Estimated by a model fitted to DFT

Calculations on a film of FeAl6(100) on Hf2Si(101) with ML-estimated r²SCAN+rVV10 yield a work of separation of 3.53 J/m².

Calculations on a film of LaRh2(111) on PdCu3(111) with ML-estimated r²SCAN+rVV10 yield a work of separation of 2.91 J/m².

With ML-estimated r²SCAN+rVV10, we obtain for a film of hexagonal CdSe(11-20) on MgAl2Se4(0001) a work of separation of 0.21 J/m².

Calculations on a film of NdSe(100) on Se(10-10) with ML-estimated r²SCAN+rVV10 (remark: this method failed a lab check: work of separation) yield a work of separation of 1.54 J/m².

With ML-estimated r²SCAN+rVV10, we obtain for P63/mmc Tl(10-11) on I41/amd Sn(110) a work of separation of 0.99 J/m².

With ML-estimated r²SCAN+rVV10, we obtain for a film of CuAl2(110) on BaZrO3(100) (remark: this method failed a lab check: work of separation) a work of separation of 1.39 J/m².

With ML-estimated r²SCAN+rVV10, we obtain for P-6m2 NbN(10-11) on I4/mmm NbGa3(001) a work of separation of 3.5 J/m².

With ML-estimated r²SCAN+rVV10, we obtain for a film of Hf5Te4(110) on CaWO4(001) (remark: this method failed a lab check: work of separation) a work of separation of 0.93 J/m².